Machine-learning estimates, not calculations

compound  system  theory  remark  (2+/1+) CTL below the CBM [eV]
InP  phosphorus-on-indium antisite complexed with an arsenic substitutional on indium  ML-estimated HSE06 hybrid DFT  shallow levels aren't counted  0.41